Q: What does ML-r²SCAN+rVV10 with HSE06 band edges give for substitutional O on the As site in MgIn₂SnAs₄ (I-42m) (under the most favorable growth conditions for the defect) (remark: further charges may be stable)?
A: The formation energy with Fermi level in mid gap is 3.0 eV.

Q: What does ML-r²SCAN with HSE06 band edges give for substitutional Ce on the Sr site in Sr₂TiO₄ (I4/mmm) (under the most favorable growth conditions for the defect) (remark: further charges may be stable)?
A: The formation energy with Fermi level in mid gap is -2.5 eV.

Task: estimate the ML model of the study of a defect (r²SCAN, against HSE06's band edges, with one trapped carrier's self-interaction removed) result for Li on Mg's site in MgHgO2 (R-3m) (remark: further charges may be stable).
Answer: defect's formation energy in mid-gap, under the growth that favours it 1.4 eV

Q: What does an ML model of the study of a defect (r²SCAN+rVV10, against HSE06's band edges) give for interstitial Cu in Bi2S2Se (R-3m) (remark: further charges may be stable)?
A: The defect's formation energy in mid-gap, under the growth that favours it is 0.0 eV.

Task: estimate the ML-r²SCAN+rVV10 with HSE06 band edges result for interstitial H in Ag2ZnSiTe4 (I-4) (in the growth that favours it most) (remark: further charges may be stable).
Answer: formation energy with Fermi level in mid gap 1.6 eV

Q: What does an ML model of the study of a defect (r²SCAN, against HSE06's band edges) give for substitutional Al on the Zr site in Zr₃O₃N₂ (Cmcm) (remark: further charges may be stable)?
A: The defect's formation energy in mid-gap, under the growth that favours it is 2.4 eV.

Task: estimate the ML-r²SCAN with HSE06 band edges result for substitutional Sb on the Si site in Ag₂SiSe₃ (P2₁/c) (under the most favorable growth conditions for the defect) (remark: further charges may be stable).
Answer: formation energy with Fermi level in mid gap 0.8 eV

Task: estimate the ML-r²SCAN with HSE06 band edges result for substitutional O on the F site in ZrF₄ (P2₁/c) (under the most favorable growth conditions for the defect) (remark: further charges may be stable).
Answer: formation energy with Fermi level in mid gap 1.4 eV

Task: estimate the ML-r²SCAN+rVV10 with HSE06 band edges result for substitutional N on the O site in P₂O₅ (Pnma) (under the most favorable growth conditions for the defect) (remark: further charges may be stable).
Answer: formation energy with Fermi level in mid gap 0.9 eV

Task: estimate the ML-r²SCAN with HSE06 band edges result for Br on O's site in LiNbO3 (R-3) (in the growth that favours it most) (remark: further charges may be stable).
Answer: formation energy with Fermi level in mid gap 1.1 eV

Task: estimate the ML-r²SCAN with HSE06 band edges result for substitutional Mg on the Cu site in AgCuCdSiSe₄ (I-4) (under the most favorable growth conditions for the defect) (remark: further charges may be stable).
Answer: formation energy with Fermi level in mid gap 0.4 eV

Task: estimate the ML-r²SCAN with HSE06 band edges result for substitutional P on the O site in CaZrV₂O₈ (I-4m2) (under the most favorable growth conditions for the defect) (remark: further charges may be stable).
Answer: formation energy with Fermi level in mid gap 3.9 eV

Task: estimate the ML-r²SCAN with HSE06 band edges result for interstitial Cu in Lu3InSn2Te4S2 (C2/m) (in the growth that favours it most) (remark: further charges may be stable).
Answer: formation energy with Fermi level in mid gap 0.8 eV

Task: estimate the ML model of the study of a defect (r²SCAN, against HSE06's band edges) result for interstitial Be in ZrSi₂O₆ (C2/c) (remark: further charges may be stable).
Answer: defect's formation energy in mid-gap, under the growth that favours it -0.3 eV

Task: estimate the ML model of the study of a defect (r²SCAN, against HSE06's band edges) result for interstitial H in MgGaAlO₄ (Pnma) (remark: further charges may be stable).
Answer: defect's formation energy in mid-gap, under the growth that favours it 1.2 eV

Task: estimate the ML model of the study of a defect (r²SCAN, against HSE06's band edges) result for interstitial Ag in Hf₂ON₂ (P1) (remark: further charges may be stable).
Answer: defect's formation energy in mid-gap, under the growth that favours it 4.2 eV

Task: estimate the ML model of the study of a defect (r²SCAN, against HSE06's band edges) result for Er on Zn's site in ZnBe4S5 (P21) (remark: further charges may be stable).
Answer: defect's formation energy in mid-gap, under the growth that favours it 2.0 eV

Q: What does an ML model of the study of a defect (r²SCAN+rVV10, against HSE06's band edges) give for substitutional As on the S site in K₃Rb₉Hg₂Se₂S₆ (P6₃mc) (remark: further charges may be stable)?
A: The defect's formation energy in mid-gap, under the growth that favours it is 1.4 eV.

Q: What does an ML model of the study of a defect (r²SCAN+rVV10, against HSE06's band edges) give for interstitial H in In₂Ga₄BiS₆ (Pnnm) (remark: further charges may be stable)?
A: The defect's formation energy in mid-gap, under the growth that favours it is 1.2 eV.

Q: What does ML-r²SCAN with HSE06 band edges give for substitutional Tl on the Pb site in Ca₂Pb (Pnma) (under the most favorable growth conditions for the defect) (remark: further charges may be stable)?
A: The formation energy with Fermi level in mid gap is 0.0 eV.

Q: What does ML-r²SCAN with HSE06 band edges give for interstitial O in Al2GeO5 (P-1) (in the growth that favours it most) (remark: further charges may be stable)?
A: The formation energy with Fermi level in mid gap is 4.2 eV.

Q: What does an ML model of the study of a defect (r²SCAN, against HSE06's band edges, with one trapped carrier's self-interaction removed) give for substitutional Be on the B site in BP (F-43m) (remark: further charges may be stable)?
A: The defect's formation energy in mid-gap, under the growth that favours it is 0.8 eV.

Task: estimate the ML-r²SCAN with HSE06 band edges result for a S monovacancy in Mg₄Cd₃Hg₉S₁₆ (I-42m) (under the most favorable growth conditions for the defect) (remark: further charges may be stable).
Answer: formation energy with Fermi level in mid gap 0.8 eV

Task: estimate the ML-r²SCAN+rVV10 with HSE06 band edges result for Dy on Na's site in Rb2NaDyCl6 (Fm-3m) (in the growth that favours it most) (remark: further charges may be stable).
Answer: formation energy with Fermi level in mid gap -2.3 eV